These calculated values have been blurred a little, so none is exact

- h-BN (P63/mmc), Be replacing a B atom next to N at a B site: approximate HSE06 energy gain upon Be_B(-1) + N_B(0) → Be_B–N_B(-1) 0.12 eV
- germanium, As atom occupying a Ge site next to Sb on the Ge site: approximate HSE06 +2/0 charge-state transition energy above the VBM 0.52 eV
- zinc-blende GaSb, Ga at a site normally held by Sb immediately neighbouring Te on the Sb sublattice: approximate HSE06 (remark: Ga_Sb(0) may not be converged) equilibrium binding energy at the valence band's top 0.08 eV
- θ-Al2O3 (C2/m), N on O's site next to a vacancy of Al: approximate HSE06 (remark: N_O–v_Al(+2) can rearrange into a lower defect; N_O–v_Al can rearrange into a lower defect) ε(+2/+1) referenced to the valence band edge 1.8 eV
- m-HfO2, nearest-neighbor pair of Y in place of one Hf atom and a Sn_Hf substitution: approximate HSE06 (remark: the host may rearrange around Y_Hf(+1)) binding energy (positive if they attract) (Sn_Hf(0) + Y_Hf(+1) → Sn_Hf–Y_Hf(+1)) 0.03 eV
- molybdenite (MoS2) (P63/mmc), Re on Mo's site next to interstitial H: approximate HSE06 (remark: the donor level of Re_Mo is probably too deep) binding energy (positive if they attract) (Re_Mo(+1) + H_i(+1) → Re_Mo–H_i(+2)) -0.39 eV
- diamond, Al substituting for C immediately neighbouring a single P atom replacing C: approximate HSE06 E(+2/+1) − E_VBM 0.12 eV
- cuprite Cu2O, Mg_Cu substitution next to a V_O vacancy: approximate HSE06 (remark: Mg_Cu–v_O(0) has rearranged away from the named sites) pair binding energy at total charge 0 0.44 eV
- wurtzite GaN (P63mc), B on Ga's site next to Fe on Ga's site: approximate HSE06 ε(0/-1) − E_V 2.83 eV
- α-quartz SiO2, nearest-neighbour pair of the Al-on-Si substitution and C at a site normally held by O: approximate HSE06 energy released by the reaction Al_Si(-1) + C_O(+2) → Al_Si–C_O(+1) 3.29 eV
- 4H-SiC, C_i defect directly beside Sc on the Si sublattice: approximate HSE06 pair binding energy at total charge -1 0.69 eV
- CaF2 (Fm-3m), interstitial Cl diffusion, fluorite-type, charge +1: approximate r2SCAN hopping barrier for long-range diffusion (in all three dimensions) 1.25 eV
- monoclinic ZrO2, substitutional Mg on the Zr site and substitutional Y on the Zr site on neighbouring sites: approximate HSE06 -1/-3 thermodynamic level (from VBM) 1.62 eV
- zinc-blende GaAs, single Zn atom replacing Ga paired with a single In atom replacing Ga at nearest-neighbour distance: approximate HSE06 binding energy of the neutral pair -0.09 eV
- HfSiO4, +2 state of Cu atom at an interstitial site, zircon-type, unpaired electrons: 1: approximate r2SCAN energy barrier for diffusion (excluding formation) (along [0 0 1]) 0.32 eV
- quartz-type GeO2, Y on Ge's site next to Y on Ge's site: approximate HSE06 (remark: Y_Ge–Y_Ge(-2) has rearranged away from the named sites) transition level for 0/-2 relative to the VBM 2.5 eV
- HfZrO4 (Pc), Al in place of one Zr atom paired with a Ta atom occupying a Hf site, an ordered alloy: approximate HSE06 (remark: some electrons of Al_Zr–Ta_Hf(-4) may be the host's own; some electrons of Ta_Hf(-3) may be the host's own) energy released by the reaction Al_Zr(-1) + Ta_Hf(-3) → Al_Zr–Ta_Hf(-4) 0.08 eV
- 2H-WSe2 (P63/mmc), complex of chlorine at a selenium site and rhenium on the tungsten site: approximate HSE06 (remark: the donor level of Re_W is probably too deep) fixed-charge binding energy (q = +1) 0.07 eV
- diamond cubic Si (Fd-3m), Al on Si's site next to B on Si's site: approximate HSE06 (remark: Al_Si–B_Si(0) may not be converged) transition level below conduction band (0/-1) 0.39 eV
- rhombohedral LaAlO3, F_O-V_O pair: approximate HSE06 energy of the +2/+1 transition above the valence band top 3.96 eV
- rutile TiO2 (P42/mnm), V_O vacancy beside a fluorine atom occupying an oxygen site: approximate HSE06 (remark: sensitive to the host's soft mode) pair binding energy for a Fermi level at the host's own trapped electron's level -0.37 eV
- hexagonal La2O3, O_i-O_i complex: approximate HSE06 transition level below conduction band (0/-2) 2.76 eV
- bixbyite Y2O3, Ge on Y's site next to Hf on Y's site: approximate HSE06 transition level above valence band (+2/0) 3.45 eV
- wurtzite ZnO, complex of F substituting for O and the Zn vacancy: approximate HSE06 binding energy (attraction positive) for F_O(+1) + v_Zn(0) → F_O–v_Zn(+1) 0.89 eV
- zinc-blende InP, Sn_In-H_i complex: approximate HSE06 binding energy (positive if they attract) (Sn_In(+1) + H_i(+1) → Sn_In–H_i(+2)) -0.65 eV
- zinc-blende GaP (F-43m), Te in place of one P atom beside S in place of one P atom: approximate HSE06 (remark: the host may rearrange around S_P–Te_P(0)) transition level below conduction band (+2/0) 0.26 eV
- zinc-blende ZnS, Mg_Zn–V_Zn pair in charge state -2: approximate r2SCAN migration energy (in all three dimensions) 1.38 eV
- SrTiO3 (I4/mcm), Mn interstitial with charge +3, tetragonal, unpaired electrons: 4: approximate r2SCAN migration barrier (in all three dimensions) 1.85 eV
- zircon, ZrSiO4, N_O-P_Si complex: approximate HSE06 (remark: N_O–P_Si(+6) may not be converged; N_O–P_Si(+5) may not be converged; the host may rearrange around N_O–P_Si(+5)) E_C − ε(+6/+5) 6.14 eV
- Pt, Mg(Pt) diffusing via V(Pt), fcc: approximate r2SCAN rate-limiting migration barrier (in all three dimensions) 1.33 eV
- Sc2O3 (Ia-3), mobile interstitial Hf, q = +2, bixbyite, unpaired electrons: 2: approximate r2SCAN rate-limiting migration barrier (in all three dimensions) 2.54 eV
- α-SnO (P4/nmm), vacancy on the Sn sublattice next to an empty O lattice site: approximate HSE06 binding energy when E_F lies at the conduction band's bottom 0.76 eV